Estimates, from a fitted model

For each compound: ML-estimated bulk modulus [GPa]; ML-estimated formation enthalpy per atom [eV/atom]; ML-estimated modulus of elasticity [GPa]
PtCrFeAl, 191 -0.40 167
FeBrO, 32.6 -1.3 47.4
Cs₁₃Pr₃Sn₂I₁₈Cl₁₂, 10.4 -1.8 13.7
Sm₂Al₂PbO₇, 161 -3.2 233
InOI, 32.6 -1.3 44.2
Al₀.₈Co₆.₃₂W₀.₈₃₆Hf₀.₀₄₄, 207 -0.09 258
ErMn₂Ge₂AsO₁₀, 115 -2.3 121
SiAg₂HgO₄, 88 -1.3 42.4
PbH2C3Se, 16.8 0.20 22.6
gallium trihydride, 8.8 0.17 19.5
Re₀.₄₄Mo₀.₅₆C, 388 -0.16 576
Ca₂ZnAs₂, 53 -1.0 83
cubic SbS [No. 225], 37.3 -0.23 44.5
cubic Sm₀.₃Pr₀.₇B₅.₈₇ [No. 221], 168 -0.49 265
Sr2IrCO6, 116 -2.2 91
Ca0.82Ni0.987Fe0.01Mn0.002C2O6.181, 101 -1.9 122